Estimates for ideal, clean interfaces

According to estimated r2SCAN+rVV10, P4/mmm FePd(101) on Fm-3m Ag(110) has an ideal work of separation of 2.46 J/m².
At the estimated r2SCAN+rVV10 level, P42/mnm MnF2(100) on F-43m InSb(110) shows an ideal work of separation of 0.51 J/m².
At the estimated r2SCAN+rVV10 level, Os(0001) (P6_3/mmc) on a LaCuOSe(100) (P4/nmm) substrate (remark: this method failed a lab check: work of separation) shows an ideal work of separation of 1.88 J/m².
According to estimated r2SCAN+rVV10, NdTe(100) (Fm-3m) on a LaMg3(111) (Fm-3m) substrate has an ideal work of separation of 1.13 J/m².
According to estimated r2SCAN+rVV10, TiGe2(111) (Fddd) on a TmAu(100) (Pm-3m) substrate has an ideal work of separation of 2.78 J/m².
According to estimated r2SCAN+rVV10, Pa-3 MgSe2(100) on C2/m Y2Si2O7(010) has an ideal work of separation of 0.68 J/m².
According to estimated r2SCAN+rVV10, Co2Si(100) (Pnma) on a ZnF2(100) (P4_2/mnm) substrate (remark: this method failed a lab check: work of separation) has an ideal work of separation of 1.19 J/m².
At the estimated r2SCAN+rVV10 level, Pt(001) on N-ended Ta2N(0001) (ε-Fe2N structure) (remark: this method has passed no lab check, and failed one on pairs that react) shows an ideal work of separation of 2.8 J/m².
According to estimated r2SCAN+rVV10, P-6m2 WC(10-10) on Pm-3m BaMoO3(111) has an ideal work of separation of 3.77 J/m².
At the estimated r2SCAN+rVV10 level, Na(110) on TiAl-terminated Ti3AlN(001) (remark: this method has passed no lab check, and failed one on pairs that react) shows an ideal work of separation of 1.04 J/m².
According to estimated r2SCAN+rVV10, P6/mmm YCu5(10-10) on P63/mmc TiSe(10-10) has an ideal work of separation of 1.68 J/m².
According to estimated r2SCAN+rVV10, B(10-11) (R-3m) on a MgCl2(0001) (P-3m1) substrate has an ideal work of separation of 0.28 J/m².
According to estimated r2SCAN+rVV10, Ta2O5(100) (C2/c) on a Cu2CdSnTe4(101) (I-42m) substrate has an ideal work of separation of 0.45 J/m².
According to estimated r2SCAN+rVV10, MgAl2Se4(0001) (R-3m) on an AlAs(111)A (F-43m) substrate has an ideal work of separation of 0.37 J/m².
At the estimated r2SCAN+rVV10 level, Be(0001) on CaO(110) (remark: this method failed a lab check: a work of adhesion's change between two substrates) shows an ideal work of separation of 1.83 J/m².
According to estimated r2SCAN+rVV10, Fm-3m Pb(100) on Cmcm Fe3Al2Si4(001) has an ideal work of separation of 1.82 J/m².
According to estimated r2SCAN+rVV10, LaCd(110) (Pm-3m) on a HfH2(101) (I4/mmm) substrate has an ideal work of separation of 1.7 J/m².
At the estimated r2SCAN+rVV10 level, Cu3Al(001) (Pmmn) on a SrSn2As2(0001) (R-3m) substrate shows an ideal work of separation of 1.13 J/m².
According to estimated r2SCAN+rVV10, PdCoO2(01-15) (R-3m) on a KInTe2(100) (I4/mcm) substrate (remark: this method failed a lab check: work of separation) has an ideal work of separation of 1.09 J/m².
According to estimated r2SCAN+rVV10, V2C(111) (Pbcn) on a ThIr5(11-21) (P6/mmm) substrate has an ideal work of separation of 4.95 J/m².
According to estimated r2SCAN+rVV10, Cu6Sn5(110) (C2/c) on a ScGe(001) (Cmcm) substrate has an ideal work of separation of 2.1 J/m².
According to estimated r2SCAN+rVV10, Pd7Se4(010) (P2_12_12) on a Ca2SiO4(100) (Pnma) substrate (remark: this method failed a lab check: work of separation) has an ideal work of separation of 1.08 J/m².
According to estimated r2SCAN+rVV10, NdPt2(100) (Fd-3m) on a MoS2(0001) (P6_3/mmc) substrate (remark: this method failed a lab check: work of separation) has an ideal work of separation of 1.2 J/m².
According to estimated r2SCAN+rVV10, Ti3AlC(100) (Pm-3m) on a ThRh3(111) (Pm-3m) substrate has an ideal work of separation of 3.8 J/m².
According to estimated r2SCAN+rVV10, TiB2(10-12) (P6/mmm) on a Nb(110) (Im-3m) substrate has an ideal work of separation of 5.07 J/m².
At the estimated r2SCAN+rVV10 level, Pm-3m SrMg(100) on P42/mnm V8N(100) shows an ideal work of separation of 2.49 J/m².
According to estimated r2SCAN+rVV10, BaMoO3(100) (Pm-3m) on a PbZrO3(100) (Pbam) substrate (remark: this method failed a lab check: work of separation) has an ideal work of separation of 1.39 J/m².
At the estimated r2SCAN+rVV10 level, LiF(100) (Fm-3m) on a SnF4(001) (I4/mmm) substrate shows an ideal work of separation of 0.15 J/m².
At the estimated r2SCAN+rVV10 level, P213 PdGa(111) on Pnma MoGe2(100) shows an ideal work of separation of 2.91 J/m².
According to estimated r2SCAN+rVV10, Pd3Sn(111) (Pm-3m) on a Ca(110) (Fm-3m) substrate has an ideal work of separation of 2.21 J/m².
At the estimated r2SCAN+rVV10 level, Co2MnSi(110) (Fm-3m) on an OsAs2(010) (Pnnm) substrate (remark: this method failed a lab check: work of separation) shows an ideal work of separation of 2.71 J/m².
At the estimated r2SCAN+rVV10 level, SmSF(001) (P4/nmm) on a CuBr(110) (F-43m) substrate shows an ideal work of separation of 0.63 J/m².